Rough figures, taken from calculations and perturbed at random.

Going by approximate HSE06, the Eb for Fermi energy at the conduction band edge (energy cost of separating the pair) for Mg replacing Ti paired with La replacing Sr in tetragonal strontium titanate (remark: sensitive to the host's soft mode; the perfect host can distort, which the reference lacks) should be -0.07 eV.
Applied to Li in an interstitial position paired with S replacing O in α-quartz silica (P3221) (remark: the host may rearrange around S_O–Li_i(-1); the host may rearrange around Li_i(-1)), approximate HSE06 gives the Eb for Fermi energy at the conduction band edge (energy cost of separating the pair) as 0.77 eV.
Property: Eb for (In(Zn)-Va(Zn))⁺ formed from In(Zn)⁺ + Va(Zn)⁰ (energy cost of separating the pair); system: In on Zn's site next to a vacancy of Zn in wurtzite ZnO (P63mc); approximate HSE06 value: about 0.76 eV.
Checked the approximate r2SCAN Eb for (F(i)-F(i))²⁺ formed from F(i)⁺ + F(i)⁺ (energy cost of separating the pair) for F in an interstitial position paired with F in an interstitial position in α-gallium nitride (remark: the host may rearrange around F_i–F_i(+2); a lower state of F_i–F_i(+2) may be missing; F_i can rearrange into a lower defect) and got about 3.59 eV.
We report the approximate HSE06 Eb for (F(N)-H(i))³⁺ formed from F(N)²⁺ + H(i)⁺ (energy cost of separating the pair) for H in an interstitial position paired with F replacing N in wurtzite gallium nitride (P63mc) as -0.62 eV.
Approximate HSE06 | N replacing O paired with N replacing O in B1 magnesium oxide | Eb for (N(O)-N(O))²⁻ formed from N(O)⁻ + N(O)⁻ (energy cost of separating the pair) | -0.59 eV
Next is N replacing O paired with Ge replacing Zr in m-zirconia (remark: the host may rearrange around N_O(+3)), where approximate HSE06 puts the Eb for (Ge(Zr)-N(O))³⁺ formed from Ge(Zr)⁰ + N(O)³⁺ (energy cost of separating the pair) at 2.5 eV.
This section concerns a vacant O site paired with Y replacing Hf in ordered Hf0.5Zr0.5O2 (Pc, an ordered alloy) (remark: the host may rearrange around Y_Hf(+1)), whose Eb for Fermi level at the host's own trapped hole's level (energy cost of separating the pair) in approximate HSE06 is 0.52 eV.
For interstitial N paired with B replacing Ga in hexagonal gallium nitride, we find the approximate HSE06 Eb for (B(Ga)-N(i))³⁺ formed from B(Ga)⁺ + N(i)²⁺ (energy cost of separating the pair) to be 1.35 eV.
At the approximate r2SCAN level, the Eb for (C(O)-K(i))²⁺ formed from C(O)⁺ + K(i)⁺ (energy cost of separating the pair) for K in an interstitial position paired with C replacing O in α-quartz silica (remark: C_O–K_i(+2) may not be converged) is about -0.11 eV.
With exchange and correlation described by approximate r2SCAN, the Eb for (Si(Hf)-Ta(Hf))⁻ formed from Si(Hf)⁻ + Ta(Hf)⁰ (energy cost of separating the pair) for Ta replacing Hf paired with Si replacing Hf in polar orthorhombic hafnium oxide (Pca21) is about 0.50 eV.
Going by approximate r2SCAN, the Eb for (N(O)-Va(La))⁴⁻ formed from N(O)⁻ + Va(La)³⁻ (energy cost of separating the pair) for a vacant La site paired with N replacing O in rhombohedral lanthanum aluminate should be -0.37 eV.
Result for N on O's site next to a vacancy of Sc in cubic Sc2O3 (Ia-3), approximate HSE06 level, Eb for Fermi energy at mid-gap (energy cost of separating the pair): about 0.0 eV.
Approximate HSE06 predicts the Eb for (Va(Hf)-H(i))³⁻ formed from Va(Hf)⁴⁻ + H(i)⁺ (energy cost of separating the pair) for H in an interstitial position paired with a vacant Hf site in ordered Hf0.5Zr0.5O2 (Pc, an ordered alloy) (remark: v_Hf can rearrange into a lower defect) to be about 2.20 eV.
